| Crystal | Space group | Case | Functional | Remark | Result |
|---|---|---|---|---|---|
| InxGa1−xAs (x = 0.9375)/ZnxMg1−xSe (x = 0.125), coherently strained to (001)-oriented CdSe | - | - | ML-HSE06 + spin-orbit coupling | this method failed a lab check | hole barrier from the first layer into the second 1.5 eV |
| crystalline Zr3WC4 on amorphous ZrO2 | - | - | ML-r²SCAN | a learned potential made the glass; this method failed a lab check | effective work function 4.0 eV |
| orthorhombic LiTl2MnBr5 | Cmc21 | - | ML-r2SCAN+U+rVV10 | - | hole mass 1.7 m_e |
| Fm-3m Cu(111)/Cmc21 Ag2GeS3(100) | - | - | ML-r2SCAN+rVV10 with HSE06 band edges | this method failed a lab check | electron barrier 0.4 eV |
| monoclinic NiInF5 | C2/c | - | ML-r²SCAN | - | formation energy -2.5 eV per atom |
| single-layer MoTe2 on a NiTe2 electrode | - | - | ML-r2SCAN+rVV10 with HSE06 band edges | this method failed a lab check | electron barrier 0.7 eV |
| monoclinic Co9Ga15O32 | C2 | - | ML-HSE06 | - | estimated band gap 3.2 eV |
| orthorhombic H4C7Se7O6F4 | Cmce | - | ML-r2SCAN+rVV10 | - | electron effective mass 3 electron masses |
| Si1−xGex (x = 0.46875)/Zn0.375Cd0.0625Mg0.5625S0.75Se0.125Te0.125, coherently strained to (110)-oriented GaAs | - | - | ML-HSE06 + spin-orbit coupling | this method failed a lab check | hole barrier from the first layer into the second 1.7 eV |
| orthorhombic Sr8Al24Pt7Au | Pmmm | - | ML-r²SCAN | - | plasma frequency 3.0 eV |
| monoclinic Ga2Te3 (gallium(III) telluride) | Cc | Mg replacing Ga (Mg_Ga) | ML-r2SCAN+rVV10 with HSE06 band edges | further charges may be stable | transition level above valence band (0/-1) 0.1 eV |
| Mg0.375Cd0.625Se/AlAs0.125Sb0.875 on InP(001) | - | - | ML-HSE06 + spin-orbit coupling | this method failed a lab check | electron barrier from the first layer into the second 0.8 eV |
| PbO | C2/c | - | ML-r²SCAN | - | electronic permittivity by r2SCAN 6.0 |
| amorphous As16Ge13Ga15S45Te11 | - | - | an ML model of a learned potential | - | density 3.7 g/cm³ |
| Cd0.0625Mg0.9375Te/Cd0.3125Mg0.6875S0.1875Te0.8125 on Cd0.0625Mg0.9375Te(001) | - | - | ML-HSE06 + spin-orbit coupling | this method failed a lab check | hole barrier from the first layer into the second -0.2 eV |
| K16Si8PoSe7S16 | Cm | - | ML-r2SCAN+rVV10 | - | hole mass 8 m_e |
| LuMg3N3 | Pa-3 | - | ML-r²SCAN | - | formation energy -1.1 eV per atom |
| β-Al0.75In0.5Ga0.75O3/β-Al1.25In0.5Ga0.25O3, coherently strained to (010)-oriented β-Al0.25Ga1.75O3 | - | - | an ML model of a dielectric-dependent hybrid + spin-orbit coupling | this method failed a lab check | electron barrier from the first layer into the second 0.5 eV |
| LaAuOSe | Cmme | - | ML-r²SCAN | without LO-TO splitting | highest zone-center phonon 433 cm⁻¹ |
| monoclinic K8Al2O7 | P21/c | neutral O vacancy (V_O), at the O-rich extreme | ML-r²SCAN | - | formation energy 5.8 eV |
| CaMgZnP2 | P3m1 | (11-20) surface | ML-r²SCAN | - | surface energy 1.0 J/m² |
| InxGa1−xAs (x = 0.6875)/Ga0.25Al0.75As0.8125P0.1875, coherently strained to (001)-oriented InP | - | - | ML-HSE06 + spin-orbit coupling | this method failed a lab check | electron barrier from the first layer into the second 0.7 eV |
| amorphous Si10Ge8Sb5Se77 | - | - | ML-r2SCAN with HSE06's shift | a learned potential made the glass; this method failed a lab check | estimated Tauc gap 1.6 eV |
| amorphous 61SiO2–24SnO2–15TiO2 (mol%) | - | - | ML-r²SCAN | a learned potential made the glass | formation energy -2.7 eV/atom |